Machine-learning estimates, not calculations

alpha-SnO (P4/nmm), Fe on Sn's site next to Na on Sn's site by estimated HSE06 → pair binding energy for Fe_Sn^{×} + Na_Sn′ -> (Fe_Sn–Na_Sn)′ (> 0 is attractive) 0.14 eV
wurtzite AlN (P63mc), Li on Al's site next to Te on N's site by ML-estimated HSE06 (remark: shallow levels aren't counted) → charge-state transition level (−/0) referenced to the VBM 2.3 eV
monoclinic zirconia (P2_1/c, No. 14), carbon–manganese defect pair (C_O–Mn_i) by estimated HSE06 (remark: shallow levels aren't counted) → charge-state transition level (3+/5+) referenced to the VBM 2.31 eV
alpha-Al2O3 (R-3c), interstitial Cl next to interstitial Li by ML-predicted HSE06 (remark: shallow levels aren't counted) → charge-state transition level (2−/0) under the CBM 0.24 eV
CdTe (cadmium telluride) (F-43m, No. 216), migration of the F_Te–V_Te pair, zinc-blende, charge state -1 by ML-r²SCAN → migration barrier 1.76 eV
HfZrO4 (Pc), Ba on Zr's site next to Sr on Zr's site, an ordered alloy by ML-estimated HSE06 (remark: shallow levels aren't counted) → charge-state transition level (0/+) referenced to the VBM 0.69 eV
3C-silicon carbide, tin–copper defect pair (Sn_Si–Cu_i) by estimated HSE06 → pair binding energy for Sn_Si^{×} + Cu_i^{•} -> (Sn_Si–Cu_i)^{•} (> 0 is attractive) 0.11 eV
2H-tungsten diselenide (P6_3/mmc, No. 194), strontium–vacancy defect pair (Sr_W–V_W) by estimated HSE06 → pair binding energy for Sr_W^{×} + V_W^{×} -> (Sr_W–V_W)^{×} (> 0 is attractive) 2.76 eV
baddeleyite-type hafnium oxide, beryllium–tantalum defect pair (Be_Hf–Ta_Hf) by surrogate HSE06 → pair binding energy for Be_Hf′′ + Ta_Hf′ -> (Be_Hf–Ta_Hf)′′′ (> 0 is attractive) -0.13 eV
diamond cubic silicon, silver–selenium defect pair (Ag_Si–Se_Si) by estimated HSE06 → pair binding energy for Ag_Si^{×} + Se_Si^{•} -> (Ag_Si–Se_Si)^{•} (> 0 is attractive) 1.76 eV
zinc blende ZnSe, germanium–vacancy defect pair (Ge_Zn–V_Zn) by surrogate HSE06 (remark: shallow levels aren't counted) → charge-state transition level (2−/0) referenced to the VBM 2.11 eV
C (carbon) (Fd-3m, No. 227), oxygen–selenium defect pair (O_C–Se_C) by ML-predicted HSE06 → pair binding energy for neutral defects (> 0 is attractive) 5.32 eV
rutile tin dioxide, chlorine–magnesium defect pair (Cl_O–Mg_Sn) by ML-predicted HSE06 → pair binding energy for Cl_O^{•} + Mg_Sn′′ -> (Cl_O–Mg_Sn)′ (> 0 is attractive) 1.69 eV
zinc blende gallium arsenide (F-43m, No. 216), indium–fluorine defect pair (In_Ga–F_i) by surrogate HSE06 → pair binding energy for Fermi energy at the conduction band edge (> 0 is attractive) 0.04 eV
wurtzite zinc oxide (P6_3mc, No. 186), calcium–sodium defect pair (Ca_Zn–Na_Zn) by ML-estimated HSE06 (remark: shallow levels aren't counted) → charge-state transition level (−/0) referenced to the VBM 0.15 eV
zinc blende gallium phosphide, nitrogen–zirconium defect pair (N_P–Zr_Ga) by ML-estimated HSE06 → pair binding energy for neutral defects (> 0 is attractive) 0.49 eV